## TiSe2(0001) grown on PtP2(110)
ML-r2SCAN+rVV10 results
remark: this method failed a lab check
work of interfacial separation: 0.58 J m⁻²

## ZrN(100) grown on Sr3SnO(110)
ML-r2SCAN+rVV10 results
remark: this method failed a lab check
work of interfacial separation: 0.65 J m⁻²

## NbFeSb(110) grown on TiTe2(0001)
ML-r2SCAN+rVV10 results
remark: this method failed a lab check
work of interfacial separation: 1.20 J m⁻²

## KO(110) grown on SrO(100)
ML-r2SCAN+rVV10 results
remark: this method failed a lab check
work of interfacial separation: 0.50 J m⁻²

## P6222 NbSi2(0001) on Im-3m Cr(110)
ML-r2SCAN+rVV10 results
remark: this method failed a lab check
work of interfacial separation: 4.72 J m⁻²

## SrPd5(0001) grown on hexagonal NbN(10-10)
ML-r2SCAN+rVV10 results
remark: this method failed a lab check
work of interfacial separation: 2.44 J m⁻²

## YNi2(100) grown on PdS2(001)
ML-r2SCAN+rVV10 results
remark: this method failed a lab check
work of interfacial separation: 3.01 J m⁻²

## Ti6O(0001) grown on Ca2Pt3O8(0001)
ML-r2SCAN+rVV10 results
remark: this method failed a lab check
work of interfacial separation: 6.44 J m⁻²

## Pm-3m TbZn(110) on Pbcn Mo2Si(010)
ML-r2SCAN+rVV10 results
remark: this method failed a lab check
work of interfacial separation: 3.43 J m⁻²

## SiC(110) [F-43m] grown on RbSmO2(10-14)
ML-r2SCAN+rVV10 results
remark: this method failed a lab check
work of interfacial separation: 1.31 J m⁻²

## NaBr(110) grown on SrBiO3(10-1) [C2/m]
ML-r2SCAN+rVV10 results
remark: this method failed a lab check
work of interfacial separation: 0.68 J m⁻²

## Sc3InN(110) grown on Y3TaO7(010)
ML-r2SCAN+rVV10 results
remark: this method failed a lab check
work of interfacial separation: 1.73 J m⁻²